These calculated values have been blurred a little, so none is exact.

Within the approximate r²SCAN approximation, the lowest energy found relative to the nearest pair (charge +1, 4.5 Å apart) for a F–Al defect pair (F_{O}–Al_{Y}) in cubic Y2O3 (Ia-3) takes the value about 0.44 eV.
Estimated segregation energy (from the interior of GaAs) for Mg in place of Al or Ga at the interface of Al0.25Ga0.75As on GaAs(001) (0.78×10¹⁴ per cm²) (approximate r²SCAN): about -0.01 eV.
For a H–vacancy defect pair (H_{i}–Va_{O}) in sinoite (Si2N2O) (remark: the atom fills the vacancy), the approximate HSE06 binding energy (positive if they attract) (between neutral defects) is about 1.36 eV.
The approximate r²SCAN value of the segregation energy (from the interior of Si0.75Ge0.25) for the H interstitial at the interface between Si0.75Ge0.25 and the Si(001) substrate (0.84×10¹⁴ cm⁻²) (remark: the alloy is an ordered stand-in) is 0.01 eV.
Here the segregation energy (from the interior of Si) for Be in place of Ge or Si at the interface of Ge on Si(110) (1.59×10¹⁴ per cm²) is given by approximate r²SCAN as about -1.13 eV.
For Ge in place of Al or Ga at the interface of AlAs on GaAs(001) (1.56×10¹⁴ per cm²), the approximate HSE06 segregation energy (from the interior of AlAs) is -0.01 eV.
Note that the approximate PBE0 transition level above valence band (+1/0) for Al on Hf's site next to Si on Hf's site in monoclinic HfO2 (P21/c) (remark: the host may rearrange around Al_Hf–Si_Hf(+1)) is 0.9 eV.
In the approximate HSE06 description of a Zr–C defect pair (Zr_{Si}–C_{O}) in quartz (SiO2) (P3_221), the binding energy (positive if they attract) (between neutral defects) is about -0.42 eV.
As for Si on Ge's site next to a vacancy of O in α-quartz GeO2 (P3121) (remark: Si_Ge–v_O(+2) may not be converged), the binding energy (positive if they attract) (Si_Ge(0) + v_O(+2) → Si_Ge–v_O(+2)) with approximate r²SCAN comes out at about -0.20 eV.
The entry for a Si–Cl defect pair (Si_{Zr}–Cl_{O}) in monoclinic ZrO2 records the approximate HSE06 binding energy (positive if they attract) (between neutral defects) as 0.62 eV.
For the binding energy (positive if they attract) (between neutral defects) of a vacancy–Al defect pair (Va_{O}–Al_{Zn}) in B4 ZnO, approximate HSE06 yields -1.50 eV.
For the transition level above valence band (+1/0) of a Sc–N defect pair (Sc_{Hf}–N_{O}) in ferroelectric orthorhombic HfO2, approximate HSE06 yields about 2.06 eV.
